## Ca3LaTe4 [Cmmm], (110) surface
an ML model of the study of adsorption in HSE06+D4 (starting from r2SCAN's structures) results
adsorption energy E_ads of OH calculated using HSE06 with the D4 dispersion correction: -2.1 eV

## Zn impurity in Pt at T = 600 K
ML-DFT-r2SCAN results
Gibbs free energy of grain boundary segregation: 0.0 eV